Estimates, from a fitted model

Each compound, then its ML-estimated bandgap [eV]
La₀.₉Gd₀.₁AgCdAs₂, 0.48
Rh0.9Y0.1C3O3, 2.8
K₂GaInSe₄, 2.6
Cu₆SnAs₆W₂O₂₉, 2.9
Cs₃NaMg₂H₈, 4.5
K0.8Rb1.2ZnSe2, 3.2
Si3NiSO10, 5.3
Gd₀.₉₈Eu₀.₀₂H₃O₃ (P6₃/m), 5.7